Predictions of a model fitted to DFT for known or invented materials (not first-principles results):

Task: estimate the ML-r2SCAN+U result for CuFeAlO4 (P21).
Answer: largest phonon band gap 4 1/cm

Task: estimate the ML-r²SCAN result for MgSnN2 (P3m1).
Answer: maximum phonon frequency 715 1/cm

Q: What does ML-r2SCAN+rVV10 give for calcium zirconate (001) on a strontium dialuminate (110) substrate?
A: The smallest cross-interface atomic separation is 1.76 Å.

Task: estimate the ML-r2SCAN+rVV10 result for Na4CrS4 (P42/nmc).
Answer: magnetization M 0.214 μB/atom

Q: What does ML-r²SCAN give for MgBeZn2S4 (I-42m)?
A: The electron effective mass in the ab plane is 0.266 m_e.

Task: estimate the ML-r2SCAN+rVV10 shifted to the HSE06 gap result for K2CdBr2I2 (Ama2).
Answer: Abbe number V_d 23.4

Q: What does ML-r2SCAN+rVV10 give for Ba2Pd3Sb3 (Immm)?
A: The wavelength of the dip in R(λ) is 534 nm.

Task: estimate the ML-r²SCAN result for K3Sr2SbO6 (C2/m).
Answer: density ρ 4.22 g cm⁻³

Task: estimate the ML-r2SCAN+SOC result for C10H13ClI6O3 (P-1).
Answer: coefficient α of the linear-in-k spin splitting in the conduction band 0.0000 eV Å

Task: estimate the ML-r²SCAN result for YSbMg2O6 (P321) (at 300 K).
Answer: phonon thermal diffusivity 2.16 mm²/s

Task: estimate the ML-r2SCAN+SOC result for RbCrO2 (P63/mmc).
Answer: r2SCAN E_g w/ SOC 2.81 eV

Task: estimate the ML-r2SCAN+rVV10 result for aluminum(001) in contact with Zr-terminated orthorhombic perovskite-type calcium zirconate (010) (remark: this method failed a lab check).
Answer: effective work of adhesion min(W_sep, 2γ_metal) 1.24 J m⁻²

Q: What does ML-r²SCAN give for TaGaSi (P-6m2)?
A: The mean sound speed is 3.33 km s⁻¹.

Task: estimate the ML-r2SCAN+rVV10 result for Rb6NbTlAs4 (Pnma).
Answer: m_e* along c 2.39 m_e

Q: What does ML-r²SCAN give for TaCo2Zn (I4/mmm)?
A: The longitudinal sound velocity is 5.32 km s⁻¹.

Q: What does ML-r2SCAN+rVV10 shifted to the HSE06 gap give for LiBr3 (P3112)?
A: The static index of refraction (electronic only) is 2.22.